Machine-learning estimates, not calculations

CSi [P6_3mc, no. 186], interstitial Mo (Mo_{i}) diffusion, 4H, q = +2 | ML-predicted HSE | migration barrier: 2.95 eV